Sr2Au2Zn3 (space group C2/m) by ML-DFT-r2SCAN → formation energy -0.49 eV per atom
ReSi on β-Ga2O3(100) by ML-r2SCAN with HSE06 band edges (remark: this method failed a lab check) → electron barrier 0.31 eV
crystalline VC/a-HfSiO4 gate stack by ML-DFT-r2SCAN (remark: a learned potential made the glass) → unrelaxed work of separation 0.71 J/m²
Ba2UO2(AsO4)2 (space group P-1) by ML-DFT-r2SCAN → estimated band gap 2.64 eV
Zr12Sn3TcO32 (space group R3m) by ML-DFT-r2SCAN → estimated band gap 1.99 eV
LiLa3Au2O6(104) surface (space group P4/mmm) by ML-DFT-r2SCAN → surface energy 0.73 J/m²
amorphous SiO2/HfO2 with a dipole layer of Nb oxide (3.6×10¹⁴ cations/cm²) by ML-DFT-r2SCAN (remark: a learned potential made the glass; this method failed a lab check; the HfO2 is largely crystalline) → threshold shift -0.238 V
junction between InGaAs (In content 31.25%) and Al0.625Ga0.375As0.375Sb0.625, strained to InAs (001) by ML-HSE06 + spin-orbit coupling (remark: this method failed a lab check) → electron barrier from the first layer into the second 1.09 eV